Predictions of a model fitted to DFT for real and hypothetical materials (not first-principles results).

When an Os(0001) coating on CoSi2(110) (fluorite type) is calculated with ML-r2SCAN+rVV10 (remark: this method failed a lab check), the work of separation (WoS) is 4.8 J/m2.
When Au in dilute solid solution in hexagonal Ga (P6_3/mmc) is calculated with ML-r²SCAN, the ΔH_sol (elemental solute reference) is 0.0 eV.
We ran ML-r2SCAN with HSE06 band edges on the point defect V_In in monoclinic ordered In0.25Al0.75N (Cm) (at the allowed chemical potentials that minimize its formation energy) (remark: further charges may be stable) and found that its E_form (E_F at midgap) is 5.4 eV.
When the junction between BaSnxGe1−xO3 (x = 0.5) and KNbO3 on BaSn0.5Ge0.5O3(001) is calculated with an ML model of a dielectric-dependent hybrid+SOC (remark: this method failed a lab check), the valence band lineup (first layer measured from the second layer) is -0.1 eV.